Estimates from a network trained on simulations for materials that may not exist (not first-principles results).

[ML-r²SCAN] CaMn2O4 (Cmcm), (010) surface: mean tensile surface stress (τ_11 + τ_22)/2 = 0.16 N/m
[ML-r²SCAN] Co₂BeSc₂₁ (101) surface (P4/mmm, tetragonal): mean tensile surface stress (τ_11 + τ_22)/2 = 0.70 N/m
[ML-r²SCAN] Pd₇Hf₃Si₄ (001) surface (C2/m, monoclinic): mean tensile surface stress (τ_11 + τ_22)/2 = 1.62 N/m
[ML-r²SCAN] IrSc₂In₂ (011) surface (Immm, orthorhombic): mean tensile surface stress (τ_11 + τ_22)/2 = 1.17 N/m